{"compound": "AlSr3", "space_group": "Cmcm, #63", "method": "ML-r2SCAN", "remark": "probably metallic, and in good metals electrons carry most of the heat", "κ_ph,min [W/mK]": 0.311}
{"compound": "CrTi3O8", "space_group": "P63mc, #186", "method": "ML-r2SCAN+U", "electron eff. mass (ab plane) [mₑ]": 6.1}
{"compound": "Ag6Pt5Rh10", "space_group": "I4/mmm", "method": "ML-r2SCAN", "opaque-surface solar absorptance α_sol [%]": 22.8}
{"compound": "Zn2Fe5V3", "space_group": "R-3m, #166", "method": "ML-r2SCAN", "compressional wave velocity [km s⁻¹]": 5.48}
{"compound": "Al2Ba3N4", "space_group": "Pnma, #62", "method": "ML-r2SCAN", "estimated min. direct gap [eV]": 2.21}
{"compound": "Nb2Sr4O9", "space_group": "P21/c, #14", "system": "La atom occupying a Sr lattice site, defect formation energy minimized over growth conditions", "method": "ML-r2SCAN with HSE06 band edges", "remark": "further charges may be stable", "defect formation energy ΔH_D,q (q = +2, E_F = E_V) [eV]": -4.78}
{"compound": "PuGe2F8", "space_group": "C2/m, #12", "method": "ML-r2SCAN+rVV10", "valence band DOS mass [mₑ]": 4.4}
{"compound": "GeSiS3", "space_group": "P-31m, #162", "method": "ML-r2SCAN+rVV10", "vibrational contribution to the free energy at 50 K [meV/atom]": 45.1}